- La2RhAuZn (space group P21/m, no. 11): ML-r2SCAN bare plasma frequency ω_pl 2.86 eV
- La7Y2(11-22) surface (space group P-31m, no. 162): ML-r2SCAN workfunction 3.00 eV
- MgGa6Al5Os3O24 (space group Cm, no. 8): ML-r2SCANh low-frequency dielectric constant 13.3
- TaFe8Re (space group P3m1, no. 156): ML-r2SCAN bare plasma frequency ω_pl 2.78 eV
- Ni (001) on top of Ti-terminated Ti5Si3 (0001) (Mn5Si3 type): ML-r2SCAN+rVV10 (remark: this method failed a lab check) ideal work of separation 4.45 J/m^2
- I4/mmm MoSi2(101) on I222 Ag2BaSnSe4(010): ML-r2SCAN+rVV10 with HSE06 band edges (remark: this method failed a lab check) n-type barrier height 0.66 eV
- a-B₂₄.₆Si₁₀.₂Y₇.₆O₃₅.₇N₂₁.₉: ML-r2SCAN+rVV10 (remark: a learned potential made the glass) density 2.94 g/cc
- CaNi4O8 (space group R-3m, no. 166): ML-r2SCAN+U α_V/3 at 300 K 6.2 10⁻⁶/K
- VZn4SbH2O10 (space group Immm): ML-HSE06 estimated band gap 3.78 eV
- amorphous In37Zn33Al30 oxide: ML-r2SCAN (remark: a learned potential made the glass) zero-frequency dielectric constant 12.7
- NbAs2 (20-1) on top of MoO3 (100): ML-r2SCAN+rVV10 with HSE06 band edges (remark: this method failed a lab check) n-type barrier height 0.27 eV
- AlInGa2O6 (space group C2221, no. 20): ML-r2SCAN formation energy per atom -2.30 eV per atom
- Cs2As12Se13S4 (space group P-1, no. 2): ML-r2SCAN formation energy per atom -0.30 eV per atom
- film of crystalline Zr3Ru on HfSiO4: ML-r2SCAN (remark: a learned potential made the glass) unrelaxed work of adhesion 2.99 J/m^2
- GdZr2Ni2RuSb3 (space group P3m1): ML-DD-r2SCANH with spin-orbit coupling estimated band gap 0.68 eV
- NaTl2NpCl6 (space group C2/m, no. 12): ML-r2SCAN+U+rVV10 formation energy per atom -1.84 eV per atom